# A fitted model's guesses for real and hypothetical materials

compound & space group & method & remark & result \\
\hline
CaAu$_5$ contact to c-BN(110) & - & ML-r2SCAN with HSE06 band edges & this method failed a lab check & Schottky barrier height for electrons 2.09 eV \\
Ni$_2$Si(101) on top of MgAl$_2$O$_4$(111) & - & ML-r2SCAN+rVV10 & this method failed a lab check & interfacial work of separation 2.49 J/m2 \\
In$_{0.7}$Nb$_{0.3}$O$_{1.8}$ deposited on Ga$_2$AsP & - & ML-r2SCAN with hybrid band edges & a learned potential made the glass; this method failed a lab check & CBO (In$_{0.7}$Nb$_{0.3}$O$_{1.8}$ relative to Ga$_2$AsP) -0.68 eV \\
monoclinic TlNbO$_4$ & P2/c & ML-r2SCANh & - & low-frequency dielectric constant 22.9 \\